Estimates from a network trained on simulations for materials that may not exist (not first-principles results):

| Compound | Symmetry | Functional | Energy of formation [eV/atom] |
|---|---|---|---|
| In2Al4As6H | C2 | ML-r²SCAN+rVV10 | -0.37 |